In place of calculations or measurements, all entries below give a machine-learned model's estimate of what the named method would yield. Some random noise has been added.

Turning to NiAl(110)/TaN(11-20) (ε-TaN structure) with H at a coverage of 1/2 ML between film and substrate (remark: this method has passed no lab check, and failed one on pairs that react), the surrogate r2SCAN+rVV10 interfacial work of separation (both surfaces relaxed, impurity retained by the one that binds it more strongly) amounts to about 0.8 J/m2.
Within surrogate r2SCAN+rVV10, the relaxed work of separation (impurity left on the energetically preferred surface) for Ce(111) deposited over B at a dose of 1.0e15 cm^-2 on C54-type TiSi2(111) (remark: this method has passed no lab check, and failed one on pairs that react) comes to about 2.78 J/m².
For Nb(110) in contact with Si-ended X1 oxyorthosilicate-type La2SiO5(010) across an interface containing Cr at 1/3 monolayer coverage (remark: this method failed a lab check: a work of adhesion's change between two substrates), the work of adhesion (energy per area to part the interface into relaxed surfaces, leaving the impurity where the energy is lower) at the surrogate r2SCAN+rVV10 level of theory is about 1.3 J/m2.
Q: What is the surrogate r2SCAN interfacial work of separation for Ni(001)/N-ended TaN(11-21) (ε-TaN structure) with B at 12.4 atoms per nm² between film and substrate (remark: not checked against measurements)? A: 2.8 J/m².
The surrogate r2SCAN number for the work of separation (relaxed separated slabs minus the joined interface, per unit area, with the impurity on its preferred side) of the Ba(110)/B-ended aluminium diboride-type VB2(0001) junction incorporating F at a coverage of 2.17 ML (remark: not checked against measurements) is about 2.6 J/m².
The surrogate r2SCAN number for the work of separation of the Ag(001)/TaSi2(0001) (C40 structure) interface after the addition of 5.1 atoms of S per square nanometre (remark: not checked against measurements) is 0.5 J/m².
We consider the CuPd(110)/bixbyite-type In2O3(110) interface with 0.83 ML of Cl (remark: this method failed a lab check: a work of adhesion's change between two substrates), for which the surrogate r2SCAN+rVV10 relaxed work of separation (cost per unit area of detaching the film, with the impurity on the more favourable face) is about 0.5 J/m².
Surrogate r2SCAN+rVV10 | rutile-type RuO2(101) coated with Pd(001), with 1.2e15 B atoms per square centimetre at the boundary (remark: this method has passed no lab check, and failed one on pairs that react) | interfacial work of separation (both surfaces relaxed, impurity retained by the one that binds it more strongly) | 3.1 J/m2
Note that the surrogate r2SCAN work of separation after relaxation for the Al(111)/C49-type TiSi2(010) boundary decorated with 1.3e15 atoms/cm² of F (remark: not checked against measurements) is 0.2 J/m².
With the surrogate r2SCAN+rVV10 functional, the interfacial work of separation (both surfaces relaxed, impurity retained by the one that binds it more strongly) for Cu(111) bonded to MnP-type NiGe(111) with B at an areal density of 6.1 nm^-2 in between (remark: this method has passed no lab check, and failed one on pairs that react) works out to about 2.44 J/m².
For the relaxed adhesion energy (work per area to split the interface, minimized over which surface keeps the impurity) of the interface between Al(111) and C49-type TiSi2(010) containing an amount of Cl equivalent to 1/3 ML (remark: this method has passed no lab check, and failed one on pairs that react), surrogate r2SCAN+rVV10 yields 0.9 J/m2.
[surrogate r2SCAN+rVV10] The work of separation (relaxed separated slabs minus the joined interface, per unit area, with the impurity on its preferred side) for the Mo(110)-on-Si-ended FeSi-type CoSi(111) interface carrying an amount of O equivalent to 0.29 ML (remark: this method has passed no lab check, and failed one on pairs that react) is 3.0 J/m2.
Turning to a layer of TiN(001) on a substrate of Mo-ended Mo3Si(110) (A15 structure) with P at a coverage of 0.46 ML sandwiched between them (remark: not checked against measurements), the surrogate r2SCAN relaxed separation work (lower of the values for leaving the impurity on the film or on the substrate) amounts to 0.47 J/m².
